Estimates from a network trained on simulations

ML-r2SCAN run on MgU2Ti9 in R-3m finished: bulk elastic modulus = 93 GPa
ML-r²SCAN+rVV10 run on GeLaSiOx glass (Ge:La:Si = 63:20:17) (remark: a learned potential made the glass) finished: energy of formation ΔEf = -2.3 eV atom⁻¹
ML-r²SCAN+rVV10 run on amorphous Ba45Nb39Si8La8 oxide (remark: a learned potential made the glass) finished: mass density (ρ) = 5.0 g/cc
ML-r2SCAN run on Al₃CaSiCON₃ in R3m, (11-20) surface plane, from the bulk band edges finished: valence band maximum below the vacuum level = 4.9 eV
ML-r²SCAN+rVV10 run on Y₃Ge₅(010) on a Co₂AlSi₂(0001) substrate (remark: this method failed a lab check) finished: ideal work of separation = 2.0 J m⁻²
ML-r²SCAN+rVV10 run on GaAsSe in R-3m finished: bulk elastic modulus = 30 GPa
ML-r²SCAN with hybrid band edges run on amorphous InLaO₃/Si heterojunction (remark: a learned potential made the glass; this method failed a lab check) finished: electron barrier height = 0.1 eV
ML-r2SCAN run on Zn₃P₄S in Pna2₁ finished: static dielectric constant = 10
ML-r2SCAN run on Tl₄Dy₆Nd₂S₁₅ in Fmm2 (remark: without LO-TO splitting) finished: highest optical phonon frequency at Γ = 340 cm-1
ML-r2SCAN run on Zr₂Sr₃O₇ in Cmc2₁ finished: mean κ_lat at 300 K with no phonon–isotope scattering (r2SCAN phonon BTE) = 2.3 W/m-K
ML-r2SCAN run on Ba₃Ti₂Si in P6₃/mmc, (0001) surface plane finished: oxygen adsorption energy calculated with the r²SCAN functional = -2.5 eV
ML-r2SCAN run on CuCa₄P₃ in P6₃/mmc, (10-14) surface plane finished: E_surf = 0.9 J m⁻²
ML-r2SCAN run on Te in Al at 750 K finished: GB segregation free energy = -1.1 eV
ML-r²SCAN+U and HSE06 run on MoLiP₂O₇ in P2₁ finished: high-frequency dielectric constant = 2.8
ML-r²SCAN+rVV10 with HSE06 band edges run on MgAl₂Se₄(0001)/CuInSe₂(110) junction finished: ΔEv (MgAl₂Se₄ relative to CuInSe₂) = 0.0 eV
ML-r2SCAN run on MgCuCeS₃ in P2₁/m finished: average electron effective mass = 0.9 m_0
ML-r²SCAN+U run on Ca2CoAlO5 in P1 (remark: without LO-TO splitting) finished: highest optical phonon frequency at Γ = 796 cm-1
ML-GW (G0W0 from r²SCAN) run on Ca4Sb2PO2F11 in P-1 finished: predicted band-gap energy = 6.5 eV
ML-r2SCAN run on AgLuSrS₃ in C2/m finished: static dielectric constant = 17
ML-r²SCAN+rVV10 run on hexagonal Co(0001) on a RbAu(110) substrate (remark: this method failed a lab check) finished: ideal work of separation = 1.4 J m⁻²
ML-r2SCAN run on Au, Hf in dilute solid solution finished: solution energy relative to the elemental solute = -1.8 eV
ML-r2SCAN run on Sn₂CoMg₆ in P-62m finished: unscreened plasma frequency = 3.6 eV
ML-r2SCAN run on amorphous SiO₂/HfO₂ stack with an oxide layer whose cations are 50% sodium and 50% lanthanum at a combined areal density of 3.6×10¹⁴ cm⁻² (remark: a learned potential made the glass; this method failed a lab check; the HfO2 is largely crystalline) finished: threshold voltage shift = -1.19 V
ML-HSE06 run on PaBiK₂O₆ in P23 finished: E_f = -2.1 eV atom⁻¹